Surrogate-model predictions for possibly hypothetical materials

crystal; functional; remark; CBO (insulator relative to the semiconductor) [eV]
film of amorphous Zr0.7Sc0.3O1.85 on Ga2AsSb; ML-r²SCAN with hybrid band edges; "a learned potential made the glass; this method failed a lab check"; 2.11
film of amorphous Hf0.8Pr0.2O1.38N0.35 on 4H-SiC; ML-r²SCAN with hybrid band edges; "a learned potential made the glass; this method failed a lab check; 4f levels left out"; 0.30
amorphous La0.8Hf0.2O1.37N0.15 on AlGaAs2; ML-r²SCAN with hybrid band edges; "a learned potential made the glass; this method failed a lab check"; 1.19
film of amorphous La0.8Al0.2O1.5 on ML WSe2; ML-r²SCAN with hybrid band edges; "a learned potential made the glass; this method failed a lab check"; 3.03
film of amorphous La0.7Si0.3ON0.43 on GaN; ML-r²SCAN with hybrid band edges; "a learned potential made the glass; this method failed a lab check"; 1.51
film of amorphous B0.6Mg0.4O1.3 on Si; ML-r²SCAN with hybrid band edges; "a learned potential made the glass; this method failed a lab check"; 2.57
film of amorphous Ga0.6Zr0.4O1.24N0.31 on 4H-SiC; ML-r²SCAN with hybrid band edges; "a learned potential made the glass; this method failed a lab check"; -0.17
amorphous Ti0.7Nb0.3O1.6N0.4 on GaN; ML-r²SCAN with hybrid band edges; "a learned potential made the glass; this method failed a lab check"; 0.26
film of amorphous Tm0.9Ba0.1O1.45 on GaAs; ML-r²SCAN with hybrid band edges; "a learned potential made the glass; this method failed a lab check; 4f levels left out"; 1.85
amorphous Sr0.6Ta0.4O1.6 on monolayer WS2; ML-r²SCAN with hybrid band edges; "a learned potential made the glass; this method failed a lab check"; 3.11
film of amorphous SiO2 on In2AsP; ML-r²SCAN with hybrid band edges; "a learned potential made the glass; this method failed a lab check"; 4.77
amorphous AlSmO3 on InAs; ML-r²SCAN with hybrid band edges; "a learned potential made the glass; this method failed a lab check; 4f levels left out"; 3.43
film of amorphous Sc0.9In0.1O1.5 on ML MoS2; ML-r²SCAN with hybrid band edges; "a learned potential made the glass; this method failed a lab check"; 2.54
film of amorphous Ba0.5Zr0.5O1.29N0.14 on ML WS2; ML-r²SCAN with hybrid band edges; "a learned potential made the glass; this method failed a lab check"; 2.94
amorphous Hf0.6Y0.4O1.54N0.17 on 4H-SiC; ML-r²SCAN with hybrid band edges; "a learned potential made the glass; this method failed a lab check"; 0.42
film of amorphous Ga0.5P0.5O1.45N0.36 on InGaAs2; ML-r²SCAN with hybrid band edges; "a learned potential made the glass; this method failed a lab check"; 2.96
amorphous Zr0.9Zn0.1O1.9 on GaN; ML-r²SCAN with hybrid band edges; "a learned potential made the glass; this method failed a lab check"; 1.35
film of amorphous Y0.8B0.2O1.5 on GaN; ML-r²SCAN with hybrid band edges; "a learned potential made the glass; this method failed a lab check"; 1.87
film of amorphous Ti0.8Al0.2O1.9 on GaN; ML-r²SCAN with hybrid band edges; "a learned potential made the glass; this method failed a lab check"; 0.81
amorphous Al0.8Si0.2O0.36N0.83 on GaN; ML-r²SCAN with hybrid band edges; "a learned potential made the glass; this method failed a lab check"; 1.72
film of amorphous Y2O3 on Ge; ML-r²SCAN with hybrid band edges; "a learned potential made the glass; this method failed a lab check"; 2.40
film of amorphous Mg0.7Zr0.3O1.5 on 4H-SiC; ML-r²SCAN with hybrid band edges; "a learned potential made the glass; this method failed a lab check"; 0.50
film of amorphous Si0.7Zr0.3O2 on 3C-SiC; ML-r²SCAN with hybrid band edges; "a learned potential made the glass; this method failed a lab check"; 3.04
film of amorphous Al0.6Ru0.4O1.7 on Ga2AsSb; ML-r²SCAN with hybrid band edges; "a learned potential made the glass; this method failed a lab check"; 1.34
film of amorphous Sc0.9Sr0.1Te1.45 on GaN; ML-r²SCAN with hybrid band edges; "a learned potential made the glass; this method failed a lab check"; 1.04
amorphous Ge0.9Y0.1O1.95 on Si; ML-r²SCAN with hybrid band edges; "a learned potential made the glass; this method failed a lab check"; 0.59
film of amorphous Nd0.9Ca0.1O1.45 on ML MoTe2; ML-r²SCAN with hybrid band edges; "a learned potential made the glass; this method failed a lab check; 4f levels left out"; 2.87
amorphous Ti0.8Al0.2O1.9 on 4H-SiC; ML-r²SCAN with hybrid band edges; "a learned potential made the glass; this method failed a lab check"; -0.31
film of amorphous B0.8Er0.2O1.2N0.13 on GaN; ML-r²SCAN with hybrid band edges; "a learned potential made the glass; this method failed a lab check; 4f levels left out"; 3.64
film of amorphous ErYO3 on 4H-SiC; ML-r²SCAN with hybrid band edges; "a learned potential made the glass; this method failed a lab check; 4f levels left out"; -0.13
amorphous Si0.8In0.2O1.9 on Ge; ML-r²SCAN with hybrid band edges; "a learned potential made the glass; this method failed a lab check"; 2.50
film of amorphous Sn0.6Al0.4O1.8 on ML WS2; ML-r²SCAN with hybrid band edges; "a learned potential made the glass; this method failed a lab check"; -1.03